Approximate values from a learned model for possibly hypothetical materials

| Formula | Symmetry | Method | ε2^inter(3 eV) |
|---|---|---|---|
| LaIr2Zr3 | Cmcm | ML-r2SCAN | 14.4 |
| TiTaS4 | C2/m | ML-r2SCAN+rVV10 | 3.70 |
| tetragonal Sn3GaPd4Y2 | P-4m2, no. 115 | ML-r2SCAN | 8.0 |
| orthorhombic Sc3O2Os | Immm, no. 71 | ML-r2SCAN | 9.4 |
| orthorhombic Co5Al | Cmmm, no. 65 | ML-r2SCAN | 13.4 |
| monoclinic GaRh2Ge2 | C2/m, no. 12 | ML-r2SCAN | 15.9 |
| SmHg3Pd7Pb | R-3m | ML-r2SCAN | 11.1 |
| hexagonal Ca6Sr2Si3 | P-62m, no. 189 | ML-r2SCAN | 9.3 |
| La6ScV3S2 | C2/m | ML-r2SCAN+rVV10 | 11.2 |
| LaTbMgGa | P63/mmc | ML-r2SCAN | 12.0 |
| orthorhombic F4Zn11Si | Pmmm, no. 47 | ML-r2SCAN | 12.2 |
| orthorhombic Al3CoMg | Pnma, no. 62 | ML-r2SCAN | 18.5 |
| orthorhombic Ni36FeBa8P16 | Cmme, no. 67 | ML-r2SCAN | 8.7 |
| hexagonal Al6Pd4Ca | P-6m2, no. 187 | ML-r2SCAN | 8.3 |
| orthorhombic Ca3Mg2ZnP6Pt14 | Pmm2, no. 25 | ML-r2SCAN | 11.7 |
| trigonal Ti10CSb6 | P-31m, no. 162 | ML-r2SCAN | 12.9 |
| monoclinic AlV6Te5 | C2/m, no. 12 | ML-r2SCAN+rVV10 | 13.8 |
| tetragonal NiIn7B15 | P4/mmm, no. 123 | ML-r2SCAN | 11.9 |
| cubic IrNiMgSi | F-43m, no. 216 | ML-r2SCAN | 10.5 |
| tetragonal Ir2AgV2TlCa5Sr5 | I4/mmm, no. 139 | ML-r2SCAN | 6.53 |
| BaTiRhP2 | I-4m2 | ML-r2SCAN | 10.0 |
| orthorhombic V3ZrSc2Si3 | Amm2, no. 38 | ML-r2SCAN | 14.7 |
| Ba2NiAs2 | C2/m | ML-r2SCAN+rVV10 | 6.60 |
| CaY3Ni3Sb4Rh9 | Cm | ML-r2SCAN | 12.0 |
| cubic Ni2Ca | Fd-3m, no. 227 | ML-r2SCAN | 9.5 |
| orthorhombic Bi2GaMg8 | Immm, no. 71 | ML-r2SCAN | 13.9 |
| tetragonal Zn4Pt3Rh | P4/mmm, no. 123 | ML-r2SCAN | 10.2 |
| monoclinic Er2Si3Mo6Ir18 | Cm, no. 8 | ML-r2SCAN | 26.7 |
| monoclinic NiPtS4 | C2/m, no. 12 | ML-r2SCAN+rVV10 | 13.3 |
| monoclinic Mg4Ca3Si2 | C2/m, no. 12 | ML-r2SCAN | 10.5 |
| tetragonal Cu2ZrScSb2 | I-42d, no. 122 | ML-r2SCAN | 15.4 |
| orthorhombic Nb2Fe2Zr | Cmcm, no. 63 | ML-r2SCAN | 20.2 |